Estimates for ideal, clean interfaces

surrogate r2SCAN+rVV10 gives ZnS(101̄0) [P6₃mc] with an Y₄C₅(100) [Pbam] overlayer (remark: this method failed a lab check: work of separation) an ideal work of separation of 1.82 J m-2.
surrogate r2SCAN+rVV10 predicts that Fm-3m Mg2Sn(110) on F-43m YPtSb(100) has an ideal work of separation of 1.54 J m-2.
surrogate r2SCAN+rVV10 gives P-62m Pd2Si(10-10) on P63/mmc Nb2GaC(0001) an ideal work of separation of 4.36 J m-2.
surrogate r2SCAN+rVV10 predicts that AlF₃(101̄4) [R3̄c] with a BaMgF₄(010) [Cmc2₁] overlayer has an ideal work of separation of 0.88 J m-2.
surrogate r2SCAN+rVV10 gives Dy₂O₂Te(103) [I4/mmm] with an AlTi₄N₃(0001) [P6₃/mmc] overlayer (remark: this method failed a lab check: work of separation) an ideal work of separation of 2.36 J m-2.
surrogate r2SCAN+rVV10 predicts that VB₂(101̄1) [P6/mmm] with a Zr₅Te₄(100) [I4/m] overlayer has an ideal work of separation of 1.38 J m-2.
surrogate r2SCAN+rVV10 predicts that the interface between Cd(0001) and α-MoB-structured WB(110) (remark: this method has passed no lab check, and failed one on pairs that react) has an ideal work of separation of 1.72 J m-2.
surrogate r2SCAN+rVV10 predicts that YScO₃(001) [Pnma] with a Pt₅Se₄(001) [P2₁/c] overlayer (remark: this method failed a lab check: work of separation) has an ideal work of separation of 0.92 J m-2.